According to ML-HSE06 + spin-orbit coupling, the Al₀.₀₆₂₅Ga₀.₉₃₇₅P₀.₆₂₅Sb₀.₃₇₅/InGaAs (In content 62.5%) heterojunction on In₀.₆₂₅Al₀.₃₇₅As(001) (remark: this method failed a lab check) has a valence-band edge of the first layer above that of the second layer of 0.29 eV.
At the ML-HSE06 + spin-orbit coupling level, the In₀.₉₃₇₅Ga₀.₀₆₂₅As₀.₅P₀.₅/GaAsSb (Sb content 12.5%) heterojunction on GaAs(001) (remark: this method failed a lab check) shows a valence-band edge of the first layer above that of the second layer of -0.16 eV.